Properties predicted by machine learning for real and hypothetical materials (not first-principles results).

Task: estimate the ML-r²SCAN+rVV10 result for KNiF3(100) on a GdAlO3(110) substrate (remark: this method failed a lab check).
Answer: ideal work of separation 1.8 J/m²

Task: estimate the ML model of the study of adsorption in HSE06+D4 (starting from r²SCAN's structures) result for the (11-26) surface of Hf2O(SO4)3 (R-3c).
Answer: OH adsorption energy (HSE06+D4) 1.6 eV

Task: estimate the ML-DFT (r2SCAN) result for monoclinic RhZn4Ge (C2/c, monoclinic).
Answer: plasma energy ħω_p 4.2 eV

Task: estimate the ML-DFT (r2SCAN) result for orthorhombic ZnLa5Sc6 (Cmmm, orthorhombic).
Answer: enthalpy of formation 0.0 eV/atom

Task: estimate the ML-r²SCAN with HSE06 band edges result for the TaMoN/AlGaN2(0001) interface (remark: this method failed a lab check).
Answer: electron Schottky barrier 1.4 eV

Task: estimate the ML-DFT (r2SCAN) result for cubic Pt16Pd8Ni3Sc3Li2 (Pm-3m, cubic).
Answer: modulus of elasticity in shear 76 GPa

Task: estimate the ML-GW (G0W0@r²SCAN) result for orthorhombic WScLaO6 (Pmm2, orthorhombic).
Answer: estimated VBM–CBM gap 4.9 eV

Q: What does ML-r²SCAN+rVV10 give for Sr(111) on AlF3(01−12) (rhombohedral trifluoride structure) (remark: this method failed a lab check)?
A: The ideal work of separation is 1.2 J/m².

Task: estimate the ML-DFT (r2SCAN) result for monoclinic Ca4NaCsSiAs2 (P2/m, monoclinic).
Answer: m_h* 2.3 m_0

Task: estimate the ML-r²SCAN+rVV10 result for Tl(0001) on SnO2(100) (rutile structure) (remark: this method failed a lab check).
Answer: ideal work of separation 0.8 J/m²

Task: estimate the ML-r²SCAN+U result for the triclinic V6Al4Mn3O24 (001) surface (P-1, triclinic) (from the bulk band edges).
Answer: ionisation energy 6.5 eV

Task: estimate the ML-DD-RSH-CAM result for a missing Se atom in tetragonal CaSe3 (P-421m, tetragonal) (remark: further charges may be stable).
Answer: (+/0) level relative to the valence band maximum 0.4 eV

Task: estimate the ML-DFT (r2SCAN) result for Nb5Co6Sn (Immm).
Answer: estimated VBM–CBM gap 0.0 eV

Q: What does ML-DFT (r2SCAN) give for cubic RuCoScAs (F-43m, cubic)?
A: The estimated VBM–CBM gap is 0.0 eV.

Task: estimate the ML-HSE06 + spin-orbit coupling result for the Ge/ZnxCd1−xS (x = 0.4375) interface on Ge(001) (remark: this method failed a lab check).
Answer: valence band lineup (Ge measured from Zn0.4375Cd0.5625S) 2.0 eV

Q: What does ML-DFT (r2SCAN) give for Mn5In6Ag5Pt4 (Ia-3d)?
A: The plasma energy ħω_p is 4.1 eV.